Estimated by a model fitted to DFT

With ML-predicted HSE06, we obtain for gallium replacing zinc neighboring yttrium replacing zinc in zinc-blende ZnTe a pair binding energy (positive means attraction) for Ga_Zn^+1 + Y_Zn^+1 → (Ga_Zn–Y_Zn)^+2 of -0.15 eV. Calculations on sulfur replacing oxygen neighboring a carbon interstitial in tetragonal SnO with ML-estimated HSE06 (remark: shallow levels aren't counted) yield a (0/+2) defect level above the top of the valence band of 0.49 eV. With surrogate HSE06, we obtain for silver replacing gallium neighboring strontium replacing gallium in wurtzite GaN (P63mc) a pair binding energy (positive means attraction) for Ag_Ga^-2 + Sr_Ga^-1 → (Ag_Ga–Sr_Ga)^-3 of -0.73 eV. Calculations on nitrogen replacing carbon neighboring a fluorine interstitial in 3C-SiC (F-43m) with estimated HSE06 yield a pair binding energy (positive means attraction) for p-type limit, EF = Ev of -0.24 eV. With ML-estimated HSE06, we obtain for arsenic replacing zirconium neighboring barium replacing zirconium in monoclinic ZrO2 (P21/c) a pair binding energy (positive means attraction) for EF = Ev + Eg/2 of 1.25 eV. Calculations on palladium diffusing interstitially in ZnO (P63mc) (wurtzite, 2+ charge state) with ML-predicted r2SCAN yield a migration barrier of 0.93 eV. With surrogate r2SCAN, we obtain for bromine diffusing interstitially in BeO (P63mc) (wurtzite, 1+ charge state) a migration barrier of 1.81 eV. Calculations on In on Hf's site next to a vacancy of Hf in monoclinic HfO2 (P21/c) with ML-estimated HSE06 (remark: shallow levels aren't counted) yield a (-1/0) defect level above the top of the valence band of 1.14 eV. With ML-estimated HSE06, we obtain for chlorine replacing nitrogen neighboring gallium replacing silicon in Si2N2O (Cmc21) a pair binding energy (positive means attraction) for Cl_N^0 + Ga_Si^-1 → (Cl_N–Ga_Si)^-1 of 0.68 eV. Calculations on boron replacing aluminum neighboring magnesium replacing aluminum in rhombohedral AlLaO3 (R-3c) with ML-HSE06 (remark: shallow levels aren't counted) yield a (-1/0) defect level above the top of the valence band of 0.77 eV. With estimated HSE06, we obtain for beryllium replacing gallium neighboring rhenium replacing gallium in β-Ga2O3 (C2/m) a pair binding energy (positive means attraction) for Be_Ga^-1 + Re_Ga^+1 → (Be_Ga–Re_Ga)^0 of 0.51 eV. With estimated HSE06, we obtain for carbon replacing oxygen neighboring a cobalt interstitial in bixbyite In2O3 a pair binding energy (positive means attraction) for C_O^+2 + Co_i^+1 + 3 e⁻ → (C_O–Co_i)^0 of 1.03 eV. Calculations on arsenic replacing aluminum neighboring manganese replacing aluminum in wurtzite AlN (P63mc) with ML-HSE06 yield a pair binding energy (positive means attraction) for p-type limit, EF = Ev of -1.57 eV. With ML-HSE06, we obtain for chlorine replacing oxygen neighboring sulfur replacing oxygen in C-type Sc2O3 a pair binding energy (positive means attraction) for Cl_O^+1 + S_O^+4 → (Cl_O–S_O)^+5 of -0.25 eV. Calculations on substitutional silver neighboring substitutional fluorine in diamond cubic Si with surrogate HSE06 yield a pair binding energy (positive means attraction) for n-type limit, EF = Ec of 2.49 eV. With surrogate HSE06, we obtain for silicon replacing molybdenum neighboring tungsten replacing molybdenum in 2H-MoS2 a pair binding energy (positive means attraction) for neutral pair from neutral constituents of -0.17 eV. With ML-predicted HSE06, we obtain for As on C's site next to interstitial F in C (Fd-3m) a pair binding energy (positive means attraction) for As_C^+1 + F_i^-1 → (As_C–F_i)^0 of 0.89 eV. With ML-predicted HSE06, we obtain for a beryllium interstitial neighboring a nitrogen interstitial in theta-Al2O3 a pair binding energy (positive means attraction) for Be_i^0 + N_i^-1 → (Be_i–N_i)^-1 of 0.78 eV. Calculations on lanthanum replacing yttrium neighboring magnesium replacing yttrium in cubic Y2O3 (Ia-3) with estimated HSE06 yield a pair binding energy (positive means attraction) for neutral pair from neutral constituents of 0.23 eV. Calculations on vanadium diffusing interstitially in TiO2 (P42/mnm) (rutile, 2+ charge state) with ML-r2SCAN yield a migration barrier of 1.35 eV. Calculations on aluminum replacing germanium neighboring platinum replacing germanium in zinc-blende Si0.5Ge0.5 (F-43m) (chemically ordered alloy) with ML-predicted HSE06 (remark: shallow levels aren't counted) yield a (-1/0) defect level above the top of the valence band of 0.33 eV. With ML-estimated HSE06, we obtain for arsenic replacing hafnium neighboring yttrium replacing hafnium in ordered Hf0.5Zr0.5O2 (Pc) (chemically ordered alloy) a pair binding energy (positive means attraction) for As_Hf^-1 + Y_Hf^-1 → (As_Hf–Y_Hf)^-2 of 0.01 eV. Calculations on germanium replacing gallium neighboring a vanadium interstitial in zinc-blende GaAs with ML-HSE06 (remark: shallow levels aren't counted) yield a (+1/+2) defect level above the top of the valence band of 0.81 eV. Calculations on aluminum replacing germanium neighboring lanthanum replacing germanium in rutile GeO2 (P42/mnm) with ML-HSE06 (remark: shallow levels aren't counted) yield a (-2/-1) defect level above the top of the valence band of 1.53 eV. Calculations on carbon replacing indium neighboring silicon replacing gallium in CuAu-I ordered In0.5Ga0.5As (P-4m2) (chemically ordered alloy) with estimated HSE06 (remark: shallow levels aren't counted) yield a (+1/+2) defect level above the top of the valence band of 0.61 eV. With ML-predicted r2SCAN, we obtain for diffusion of titanium-site cadmium via titanium vacancies in TiC (Fm-3m) (rock-salt) a migration barrier of 4.9 eV. Calculations on barium replacing silicon neighboring tellurium replacing nitrogen in beta-Si3N4 (P63/m) with ML-HSE06 (remark: shallow levels aren't counted) yield a (-1/0) defect level above the top of the valence band of 2.34 eV. With estimated HSE06, we obtain for aluminum replacing zinc neighboring phosphorus replacing oxygen in ZnGaInO4 (P2/m) (chemically ordered alloy) a pair binding energy (positive means attraction) for Al_Zn^+1 + P_O^+3 → (Al_Zn–P_O)^+4 of -1.22 eV. Calculations on substitutional zinc neighboring substitutional zinc in α-Ge with estimated HSE06 yield a pair binding energy (positive means attraction) for neutral pair from neutral constituents of -0.11 eV. Calculations on a beryllium interstitial neighboring a copper interstitial in ceria (CeO2) with surrogate HSE06 yield a pair binding energy (positive means attraction) for neutral pair from neutral constituents of 0.6 eV. Calculations on copper replacing silicon neighboring fluorine replacing oxygen in zircon-type HfSiO4 with ML-estimated HSE06 yield a pair binding energy (positive means attraction) for Cu_Si^-2 + F_O^+1 → (Cu_Si–F_O)^-1 of 1.98 eV.